At the ML model of a dielectric-dependent hybrid+SOC level, La0.5Bi0.5InO3/LaGa0.5Sc0.5O3, strained to BiLuO3 (001) (remark: this method failed a lab check) shows a valence band offset ΔEv (positive if lower in LaGa0.5Sc0.5O3) of 0.6 eV. According to ML-r2SCAN+rVV10, C28H20N6 (space group #197) has a ΔHf of 0.1 eV/atom. According to ML-r2SCAN+U, NaV2Ga3Co2O12 (space group #13) has a predicted energy band gap of 1.7 eV. According to ML-r²SCAN, a neutral O vacancy in VAsO4 (space group P3121) (O-rich) has a defect formation energy of 2.4 eV. At the ML model of a dielectric-dependent hybrid+SOC level, β-AlIn0.25Ga0.75O3/β-(In0.125Ga0.875)2O3, strained to β-Al0.75In0.25GaO3 (−201) (remark: this method failed a lab check) shows a valence band offset ΔEv (positive if lower in β-In0.25Ga1.75O3) of -0.2 eV. According to ML-r²SCAN, BeGa2S4 (space group #121) has a r2SCAN electronic dielectric constant of 5.5. According to ML-r²SCAN, BiVO4 (bismuth orthovanadate) (space group #36) has a r2SCAN electronic dielectric constant of 5.9. According to ML-r²SCAN, Sr3ScInSb4 (space group #31) has a high-frequency relative permittivity of 10. At the ML-r2SCAN+rVV10 with HSE06 band edges level, magnesium bromide (0001) on AgCd2GaS4(110) shows a valence band offset ΔEv (positive if lower in AgCd2GaS4) of -1.6 eV. At the ML-HSE06+SOC level, Si0.21875Ge0.78125/AlAs0.8125P0.1875 on Ge(001) (remark: this method failed a lab check) shows a valence band offset ΔEv (positive if lower in AlAs0.8125P0.1875) of 1.1 eV. At the ML-r2SCAN+rVV10 with HSE06 band edges level, R32 Ni3S2(01-12) on 4H SiC(0001)B, fit 2 (remark: this method failed a lab check) shows an n-type Schottky barrier of 1.6 eV. At the ML-r²SCAN level, amorphous Ge45Ti26Mn25Al4 oxide (remark: a learned potential made the glass) shows an εs of 11.